Calculated results with some random noise added

Q: What does approximate HSE06 give for the first-neighbour pair formed by the N_i defect and Ti at a site normally held by Si in 4H-SiC in P63mc (remark: Ti_Si–N_i can rearrange into a lower defect; N_i can rearrange into a lower defect)?
A: The pair binding energy at total charge +2 is 1.14 eV.

Q: What does approximate HSE06 give for Be on Ga's site next to a vacancy of As in zinc-blende GaAs (remark: v_As can rearrange into a lower defect)?
A: The binding energy of the complex formed via Be_Ga(-1) + v_As(+1) → Be_Ga–v_As(0) is 0.43 eV.

Task: estimate the approximate HSE06 result for the Zr_Hf-Zr_Hf complex in polar orthorhombic HfO2.
Answer: charge-conserving binding energy for Zr_Hf(-1) + Zr_Hf(0) → Zr_Hf–Zr_Hf(-1) 0.27 eV

Task: estimate the approximate HSE06 result for Ge on the Al sublattice with one Ge atom in place of a host Al atom as its nearest neighbour in α-Al2O3 (remark: some electrons of Ge_Al–Ge_Al(-4) may be the host's own; some electrons of Ge_Al(-3) may be the host's own).
Answer: binding energy (positive if they attract) (Ge_Al(-3) + Ge_Al(-1) → Ge_Al–Ge_Al(-4)) -0.39 eV

Q: What does approximate HSE06 give for a H_i interstitial beside an In atom occupying a Sn site in cassiterite (SnO2)?
A: The binding energy at E_F = the conduction band's bottom is 0.19 eV.

Q: What does approximate HSE06 give for a complex of a N_O substitution and substitutional Zr on the Si sublattice in α-quartz SiO2?
A: The neutral-state association energy is -0.54 eV.

Q: What does approximate HSE06 give for In on Sn's site next to N on O's site in litharge-type SnO?
A: The fixed-charge binding energy for In_Sn(-1) + N_O(-1) + 2 h⁺ → In_Sn–N_O(0) is 0.48 eV.

Q: What does approximate HSE06 give for the La_Hf-Si_Hf complex in HfSiO4 in I41/amd (remark: the host may rearrange around Si_Hf(+2))?
A: The defect-pair binding energy for La_Hf(0) + Si_Hf(+2) → La_Hf–Si_Hf(+2) is 0.25 eV.

Task: estimate the approximate HSE06 result for the Si_Al substitutional defect adjacent to Zn occupying one Al site in wurtzite AlN in P63mc.
Answer: binding energy (attraction positive) for Si_Al(+1) + Zn_Al(-1) → Si_Al–Zn_Al(0) 1.22 eV

Q: What does approximate HSE06 give for a complex of substitutional Ga on the Mg sublattice and a vacancy on the Mg site in rock-salt MgO?
A: The energy released by the reaction Ga_Mg(+1) + v_Mg(-1) → Ga_Mg–v_Mg(0) is 0.16 eV.

Q: What does approximate HSE06 give for Si on In's site next to a vacancy of In in CuAu-I ordered InGaAs2 (an ordered alloy) (remark: v_In can rearrange into a lower defect)?
A: The pair binding energy (Si_In(+1) + v_In(-2) → Si_In–v_In(-1)) is 0.61 eV.

Task: estimate the approximate HSE06 result for a complex of a Hf_Si substitution and oxygen substituting for nitrogen in β-Si3N4 in P63/m (remark: some electrons of Hf_Si(-2) may be the host's own; the host may rearrange around O_N(-1)).
Answer: binding energy (attraction positive) for Hf_Si(-2) + O_N(-1) → Hf_Si–O_N(-3) 2.22 eV

Task: estimate the approximate HSE06 result for a vacancy of Al next to interstitial H in rhombohedral LaAlO3 (remark: the host may rearrange around v_Al–H_i(+1)).
Answer: pair binding energy at total charge +1 1.44 eV

Q: What does approximate HSE06 give for tantalum substituting for hafnium paired with a hydrogen atom at an interstitial site in Hf0.5Zr0.5O2 in hafnia's polar orthorhombic form, with Hf and Zr in alternate (001) planes (remark: some electrons of Ta_Hf–H_i(-3) may be the host's own)?
A: The pair binding energy (Ta_Hf(-2) + H_i(-1) → Ta_Hf–H_i(-3)) is 0.57 eV.

Task: estimate the approximate HSE06 result for a single O vacancy directly beside Al occupying one Ga site in InGaZnO4 in P2/m (an ordered alloy).
Answer: binding energy (attraction positive) for Al_Ga(0) + v_O(0) → Al_Ga–v_O(0) 0.75 eV

Task: estimate the approximate HSE06 result for a complex of a B atom occupying a N site and Si at a B site in bulk hexagonal BN.
Answer: pair binding energy for a Fermi level at mid-gap 1.14 eV

Q: What does approximate HSE06 give for the Cd_Ga-V_Ga pair in wurtzite GaN in P63mc (remark: Cd_Ga–v_Ga(0) can rearrange into a lower defect; the host may rearrange around Cd_Ga–v_Ga(0); Cd_Ga–v_Ga can rearrange into a lower defect)?
A: The binding energy of the complex formed via Cd_Ga(-1) + v_Ga(+1) → Cd_Ga–v_Ga(0) is 1 eV.

Q: What does approximate HSE06 give for the Te_Sb-Te_Sb pair in zinc-blende GaSb in F-43m?
A: The binding energy, neutral complex from neutral partners is -0.45 eV.

Q: What does approximate HSE06 give for a complex of Cl substituting for O and Si at a Zn site in wurtzite ZnO in P63mc?
A: The binding energy (positive if they attract) (between neutral defects) is -1.14 eV.

Task: estimate the approximate HSE06 result for one Sb atom in place of a host Si atom and As on the Si sublattice side by side in zinc-blende SiGe in F-43m (an ordered alloy).
Answer: binding energy (positive if they attract) (between neutral defects) -0.31 eV

Task: estimate the approximate HSE06 result for a complex of a single H interstitial and an interstitial O atom at nearest-neighbour separation in baddeleyite (ZrO2).
Answer: binding energy for E_F pinned at mid-gap 0.73 eV

Task: estimate the approximate HSE06 result for Se substituting for P next to an In vacancy in cubic InP in F-43m (remark: Se_P–v_In(+1) can rearrange into a lower defect; Se_P–v_In can rearrange into a lower defect; v_In(0) can rearrange into a lower defect; the host may rearrange around v_In(0); v_In can rearrange into a lower defect).
Answer: binding energy (positive if they attract) (Se_P(+1) + v_In(0) → Se_P–v_In(+1)) 0.36 eV

Q: What does approximate HSE06 give for the 1NN complex of one H atom in an interstitial position with O at a site normally held by As in zinc-blende AlAs?
A: The binding energy (positive if they attract) (Fermi level at the conduction band's bottom) is 0.29 eV.

Q: What does approximate HSE06 give for a complex of Y at a Zr site and Y replacing a Zr atom in zircon, ZrSiO4?
A: The binding energy (positive if they attract) (Y_Zr(0) + Y_Zr(0) → Y_Zr–Y_Zr(0)) is 0.11 eV.

Q: What does approximate HSE06 give for a complex of Mg on the In site and the O vacancy in bixbyite In2O3?
A: The complex binding energy with E_F at mid-gap is 0.88 eV.

Q: What does approximate HSE06 give for O at a P site next to the P vacancy in zinc-blende GaP (remark: the host may rearrange around O_P–v_P(+2); O_P–v_P can rearrange into a lower defect; v_P can rearrange into a lower defect)?
A: The binding energy (positive if they attract) (O_P(+1) + v_P(+1) → O_P–v_P(+2)) is 0.32 eV.

Task: estimate the approximate HSE06 result for an Al_Ge substitution next to substitutional indium on the germanium sublattice in diamond-cubic Ge in Fd-3m.
Answer: energy gain upon Al_Ge(-1) + In_Ge(-1) + h⁺ → Al_Ge–In_Ge(-1) -0.11 eV

Q: What does approximate HSE06 give for N replacing a Te atom next to a V_Zn vacancy in cubic ZnTe (remark: N_Te–v_Zn can rearrange into a lower defect)?
A: The stabilization energy of the pair in N_Te(-1) + v_Zn(0) → N_Te–v_Zn(-1) is 0.11 eV.

Q: What does approximate HSE06 give for substitutional Ge on the Y site as a nearest neighbour of the Ge_Y substitutional defect in C-type Y2O3?
A: The binding energy associated with Ge_Y(-1) + Ge_Y(+1) → Ge_Y–Ge_Y(0) is 0.91 eV.

Task: estimate the approximate HSE06 result for the C interstitial as a nearest neighbour of Si occupying one C site in diamond.
Answer: neutral complex dissociation energy 1.16 eV